Predictions of a model fitted to DFT for known or invented materials:

glassy Ge13Sb12Se75 | an ML model of a learned potential | mass density: 4.41 g/cc
amorphous As40Si11Sb7Te38Se4 | an ML model of a learned potential | mass density: 4.90 g/cc
amorphous Ge10Te90 | an ML model of a learned potential | mass density: 5.63 g/cc
glassy As35Ga9Se53Si3 | an ML model of a learned potential | mass density: 4.30 g/cc
glassy As33Sb58Si9 | an ML model of a learned potential | mass density: 5.43 g/cc
glassy Ga11Ge30Se51Si8 | an ML model of a learned potential | mass density: 4.43 g/cc
amorphous Y53As47 oxynitride with 13% N | an ML model of a learned potential | mass density: 4.73 g/cc
amorphous Sb50Al39Ta11 oxynitride with 36% N | an ML model of a learned potential | mass density: 5.05 g/cc
glassy Sr0.58Te0.31Al0.11O1.365 | an ML model of a learned potential | mass density: 4.38 g/cc
glassy Ge17Sb29Se54 | an ML model of a learned potential | mass density: 4.95 g/cc
glassy Sb0.1S0.9 | an ML model of a learned potential | mass density: 2.48 g/cc
glassy Sc0.71Ta0.29OxNy (N/(N+O) = 0.37) | an ML model of a learned potential | mass density: 5.38 g/cc